Learned estimates of DFT results for possibly hypothetical materials.

According to ML-r2SCAN, tetragonal HfTiFeRu (space group P4mm, #99) has a bulk resistivity at room temperature of 8.1 uOhm cm.